Surrogate-model predictions

{"formula": "Pm-3m RbAu(100) on C2/m Sb2AsS2(20-1)", "xc": "ML-estimated r2SCAN+rVV10", "work of separation [J/m^2]": 0.55}